{"formula": "AcPdSbO₆", "sg": "#163", "xc": "ML-r²SCAN", "electron effective mass [m_0]": 3.6}
{"formula": "Cs2NaIrH6", "sg": "P-3m1", "xc": "ML-r²SCAN", "electron effective mass [m_0]": 0.83}
{"formula": "La₂Tl₄S₆O₃", "sg": "#36", "xc": "ML-r²SCAN", "electron effective mass [m_0]": 0.37}
{"formula": "RaLaZnRuO6", "sg": "Cm", "xc": "ML-r²SCAN", "electron effective mass [m_0]": 5.2}
{"formula": "InGaSe₂S", "sg": "#1", "xc": "ML-r²SCAN+rVV10", "electron effective mass [m_0]": 0.215}
{"formula": "In₂Te₂H₇SN₂", "sg": "#2", "xc": "ML-r²SCAN+rVV10", "electron effective mass [m_0]": 0.41}
{"formula": "AlPO₄·H₂O", "sg": "#15", "xc": "ML-r²SCAN+U", "electron effective mass [m_0]": 0.48}
{"formula": "C₂₂H₃₈O₆", "sg": "#1", "xc": "ML-r²SCAN+rVV10", "electron effective mass [m_0]": 8.5}